{"formula": "orthorhombic Cu₂AuZn₃", "sg": "#71", "xc": "ML-DFT-r2SCAN", "ΔHf [eV per atom]": -0.1}
{"formula": "rhombohedral SrAg₂Mg₉", "sg": "#166", "xc": "ML-DFT-r2SCAN", "ΔHf [eV per atom]": -0.1}